Approximate values from a learned model for possibly hypothetical materials (not simulated directly).

| crystal | space group | case | functional | remark | result |
|---|---|---|---|---|---|
| amorphous SiO2/HfO2 with an oxide layer of 75% Mo and 25% Sn | - | - | ML-r2SCAN meta-GGA | a learned potential made the glass; this method failed a lab check; the HfO2 is largely crystalline | ΔV_th -0.23 V |
| C2/m TaAs2(100) on P63mc InN(10-10) | - | - | ML-r²SCAN+rVV10 with HSE06 band edges | this method failed a lab check | electron Schottky barrier -0.8 eV |
| intermetallic Pt12In3Bi(102) surface | P4/mmm | - | an ML model of the study of adsorption in HSE06+D4 (starting from r²SCAN+rVV10's structures) | - | CO adsorption energy (HSE06+D4) -2.2 eV |
| Cu2InGaTe2Se2 | C2 | Al on Ga's site | ML-HSE06 hybrid DFT | further charges may be stable | (-/0) charge transition level above the VBM 1.4 eV |
| intermetallic Ta2RuPt(010) surface | C2/m | - | ML-RPBE | - | surface energy per unit area 2.2 J m⁻² |
| Fe(110) coating on SnO2(100) | - | - | ML-r²SCAN+rVV10 | this method failed a lab check | ideal work of separation (W_sep) 2.7 J m⁻² |
| intermetallic TiNiCu2 | P4/mmm | - | ML-r2SCAN meta-GGA | - | shear modulus 56 GPa |
| Li6Bi7Te14 | P-3m1 | - | ML-r²SCAN+rVV10 | - | formation energy per atom -0.6 eV/atom |
| Nb on SiGe(110) | - | - | ML-r2SCAN meta-GGA | - | interfacial energy 0.1 J m⁻² |
| CaSeO3(11-20) surface | R3m | - | ML-r2SCAN meta-GGA | - | E_vac − E_VBM 6.1 eV |
| gadolinium mercury carbide (Gd3HgC) | Pm-3m | v_Hg^0, Hg-rich limit | ML-r2SCAN meta-GGA | - | E_f 2.1 eV |
| VPt3 on top of AlGaN2(000-1) | - | - | ML-r²SCAN with HSE06 band edges | this method failed a lab check | electron Schottky barrier 2.3 eV |
| intermetallic Ta2WRh(112) surface | P4_2/mmc | - | ML-r2SCAN meta-GGA | - | electron work function 4.2 eV |
| titanium vanadium oxide (TiV2O5) | P1 | T = 300 K | ML-r²SCAN+U | - | k_L (no isotope scattering) 11 W/mK |
| Si10Sb17Te68Se5 glass | - | - | ML-r²SCAN+rVV10 | a learned potential made the glass | ΔE_form 0.0 eV/atom |
| Al2TeSe2 | I4_1md | Se_i | ML-r²SCAN+rVV10 with HSE06 band edges | further charges may be stable | (0/+) charge transition level above the VBM 0.3 eV |